Neural-network predictions for known or invented materials (not simulated directly)

## Fe53Si (R32)
ML-r2SCAN results
estimated band gap: 0.00 eV